Estimates from a network trained on simulations for known or invented materials (not simulated directly).

Sr3SnGe2O8 (P-3m1)
functional: ML-r2SCAN meta-GGA
electron effective mass m*: 0.75 m_0

interface of HgMgSe (Hg content 12.5%) with HgMgSe (Hg content 25%), (001) orientation, at the in-plane lattice constant of Zn0.25Cd0.75Se
functional: ML-HSE06 + spin-orbit coupling
remark: this method failed a lab check
ΔEc (Hg0.25Mg0.75Se relative to Hg0.125Mg0.875Se): -0.32 eV

InFeLa3S7 (P63)
functional: ML-r2SCAN meta-GGA
low-frequency dielectric constant: 19.4

amorphous W39Sr22Sc21Si18 oxide
functional: ML-r²SCAN+rVV10
remark: a learned potential made the glass
gravimetric density: 4.90 g/cm^3

SrCu2F6 (P-31m)
functional: ML-HSE06 hybrid DFT
predicted band gap: 4.65 eV

HfZr7O8Se8 (R3)
functional: ML-r2SCAN meta-GGA
predicted band gap: 2.08 eV

Hg3CdPo2Te6O20 (Cmcm)
functional: ML-r2SCAN meta-GGA
predicted band gap: 2.68 eV

gallium-silicon-antimony-sulfur glass (17 at.% Ga, 8 at.% Si, 51 at.% Sb and 24 at.% S)
functional: ML-r²SCAN+D3
remark: a learned potential made the glass
predicted electronic band gap ignoring tail states: 1.25 eV

Sn2Co2Hf (Pmmn)
functional: ML-r2SCAN meta-GGA
ωp: 2.91 eV

AgGaSrBaO4 (C2/c), Ag_Ba–Ba_Ag double antisite, charge: 0
functional: ML-r2SCAN meta-GGA
antisite pair formation energy (nearby sites): 2.09 eV

AlInMgSe4(100) surface (I-4)
functional: ML-r²SCAN+rVV10
VBM depth below vacuum: 6.24 eV

Te13H9FO3 (P-1)
functional: ML-r²SCAN+rVV10
predicted band gap: 0.70 eV